Approximate values from a learned model for possibly hypothetical materials (not first-principles results):

At the ML-HSE level, Pb3Lu2O6 (P6_3/mcm) shows an estimated band-gap energy of 3.1 eV.
According to ML-r²SCAN, the Pt_Cu–Cu_Pt double antisite in CoPt3Cu2 (Cm) (charge: 0) has a total energy change on exchanging the positions of two nearby atoms of 0.1 eV.
According to ML-r²SCAN with HSE06's shift, melt-quenched amorphous Si21As18Te61 (remark: a learned potential made the glass; this method failed a lab check) has an estimated optical gap E_opt from Tauc extrapolation of 0.9 eV.
According to ML-r²SCAN+rVV10 with HSE06 band edges, tetragonal Rb2HgO2 (001)/tetragonal CuInS2 (103) has a valence band lineup (film measured from the substrate) of 0.1 eV.
At the ML-r²SCAN level, the Cd2SeTe (001)/Ni2Ga3 interface shows a specific interface energy γ_i of 1.0 J/m².
According to ML-RPBE, a (212)-oriented surface of Ti5Cu3 (P4/mmm) has a RPBE ΔE_ads(*H) of -0.9 eV.
According to ML-r²SCAN+rVV10, Y8Cu3Te4As4P2 (R-3m) has a B_0 of 78 GPa.
At the ML-r²SCAN with HSE06 band edges level, interstitial Ru in ZnRh2Se4 (Fd-3m) (in the growth that favours it most) (remark: further charges may be stable) shows a defect formation energy with E_F halfway between the VBM and CBM of 2.9 eV.